Estimated by a model fitted to DFT

Within ML-predicted HSE06, a complex of silver on the zinc site and a Hf_Zn substitution in zinc-blende ZnS is found to have a complex binding energy with E_F at mid-gap of 0.9 eV.
A nearest-neighbor pair of P at an O site and F replacing an O atom in ferroelectric orthorhombic HfO2 was studied in ML-estimated HSE06, where its neutral binding energy equals 3.54 eV.
Within ML-HSE06, the first-neighbour pair formed by the S-on-Si substitution and the P-on-C substitution in 3C-SiC is found to have a reaction energy gain for P_C(+1) + S_Si(+1) → P_C–S_Si(+2) of -0.13 eV.
Ag substituting for Zr next to the Li_i defect in monoclinic ZrO2 was studied in ML-predicted HSE06, where its stabilization energy of the pair in Ag_Zr(-1) + Li_i(+1) → Ag_Zr–Li_i(0) equals 0.85 eV.
Within ML-HSE06, a nearest-neighbor pair of the N vacancy and Ga substituting for N in orthorhombic Si2N2O is found to have a reaction energy gain for Ga_N(+1) + v_N(+1) → Ga_N–v_N(+2) of 0.58 eV.
Within ML-HSE06, a nearest-neighbor pair of a C interstitial and B substituting for Zr in HfZrO4 [Pc] (an ordered alloy) is found to have a binding energy for B_Zr(-1) + C_i(-2) → B_Zr–C_i(-3) of 1.13 eV.
A vacancy of O next to interstitial Cr in α-Al2O3 was studied in ML-HSE06, where its defect-pair binding energy for v_O(0) + Cr_i(0) → v_O–Cr_i(0) equals 1.61 eV.
Within surrogate HSE06, substitutional Ca on the Ga site and one Se atom in place of a host As atom side by side in zinc-blende GaAs is found to have a binding energy of the complex formed via Ca_Ga(-1) + Se_As(+1) → Ca_Ga–Se_As(0) of 0.66 eV.
Within ML-HSE06, the Ca_Ga-Si_Ga complex in zinc-blende GaP [F-43m] is found to have a binding energy evaluated at the conduction band's bottom of 0.46 eV.
Within estimated HSE06, a missing Si atom beside a C_O substitution in α-quartz SiO2 is found to have a binding energy of the neutral pair of 6.77 eV.
Within ML-predicted HSE06, the 1NN complex of an empty Si lattice site with the Ni_i defect in diamond cubic Si is found to have a reaction energy gain for v_Si(-1) + Ni_i(0) → v_Si–Ni_i(-1) of 1.48 eV.
Within estimated HSE06, a complex of Li substituting for Ti and Sc replacing a Ti atom in rutile (TiO2) is found to have a binding energy in the neutral charge state of 0.62 eV.
The Ta_Mo substitutional defect in the first coordination shell of Ta on the Mo sublattice in bulk 2H-MoS2 was studied in ML-predicted HSE06, where its binding energy (positive if they attract) (Ta_Mo(-1) + Ta_Mo(-1) → Ta_Mo–Ta_Mo(-2)) equals -0.54 eV.
Within surrogate HSE06, the 1NN complex of interstitial Mn with C at an interstitial site in wurtzite GaN [P63mc] is found to have a binding energy (positive if they attract) (Fermi level at the valence band's top) of -1.46 eV.
Zn at a site normally held by Ge immediately neighbouring the Sn-on-Ge substitution in germanium was studied in surrogate HSE06, where its binding energy (positive if they attract) (Fermi level at the valence band's top) equals 0.1 eV.
Within ML-predicted HSE06, P on the O site paired with a Be interstitial in rock-salt MgO is found to have a binding energy of the pair in charge state -1 of 0.7 eV.
Niobium replacing a silicon atom paired with a nitrogen interstitial in β-Si3N4 was studied in estimated HSE06, where its binding energy (positive if they attract) (Nb_Si(-1) + N_i(-1) → Nb_Si–N_i(-2)) equals 2.61 eV.
Within ML-HSE06, Ga on Ca's site next to interstitial H in fluorite CaF2 is found to have an association energy for Ga_Ca(+1) + H_i(+1) → Ga_Ca–H_i(+2) of 0.07 eV.
Within surrogate HSE06, oxygen in place of one carbon atom paired with titanium at a carbon site in C [Fd-3m] is found to have a fixed-charge binding energy (q = +1) of 3.27 eV.
Within surrogate HSE06, W at a site normally held by Y paired with the Y_i defect at nearest-neighbour distance in cubic Y2O3 [Ia-3] is found to have a pair binding energy at total charge +1 of 2.15 eV.
The Nb_Al-Nb_Al pair in zinc-blende AlAs was studied in surrogate HSE06, where its binding energy (positive if they attract) (Fermi level at the valence band's top) equals -1.13 eV.
A lutetium atom occupying a tin site next to silicon at a tin site in rutile SnO2 was studied in estimated HSE06, where its binding energy (attraction positive) for Lu_Sn(-1) + Si_Sn(0) → Lu_Sn–Si_Sn(-1) equals 0.31 eV.
Within ML-estimated HSE06, Li on W's site next to Sr on W's site in bulk 2H-WSe2 is found to have a binding energy at E_F = the valence band's top of 2.28 eV.
Within ML-HSE06, La on Sc's site next to Sn on Sc's site in cubic Sc2O3 [Ia-3] is found to have a binding energy (positive if they attract) (La_Sc(0) + Sn_Sc(+1) → La_Sc–Sn_Sc(+1)) of 0.14 eV.
Within estimated HSE06, Si on Zn's site next to interstitial Na in wurtzite ZnO is found to have a binding energy (positive if they attract) (Si_Zn(+2) + Na_i(+1) → Si_Zn–Na_i(+3)) of -1.04 eV.
The As-on-O substitution as a nearest neighbour of Cl substituting for O in β-Ga2O3 was studied in ML-predicted HSE06, where its binding energy (positive if they attract) (between neutral defects) equals 2.05 eV.
Within ML-HSE06, C at a site normally held by O next to Sr substituting for Ge in rutile GeO2 is found to have a binding energy (attraction positive) for C_O(+4) + Sr_Ge(+1) → C_O–Sr_Ge(+5) of 5.07 eV.
A vacancy on the oxygen site paired with the silicon vacancy in HfSiO4 [I41/amd] was studied in estimated HSE06, where its complex binding energy for total charge -4 equals 0.67 eV.
A complex of the N interstitial and a single In atom replacing B at nearest-neighbour separation in hexagonal BN was studied in ML-estimated HSE06, where its binding energy for In_B(0) + N_i(-1) → In_B–N_i(-1) equals 0.71 eV.
Within ML-predicted HSE06, a nearest-neighbor pair of a Te_S substitution and niobium on the tungsten site in bulk 2H-WS2 is found to have an energy gain upon Nb_W(-1) + Te_S(0) → Nb_W–Te_S(-1) of -0.03 eV.
Within estimated HSE06, Fe on Al's site next to interstitial O in 2H-AlN is found to have a binding energy of the neutral pair of 0.3 eV.
The nearest-neighbour configuration of the Sb-on-In substitution and Li at an interstitial site in In0.5Ga0.5As, with In and Ga in alternate (001) planes (the real alloy is mostly random) was studied in estimated HSE06, where its binding energy at E_F = the conduction band's bottom equals -0.29 eV.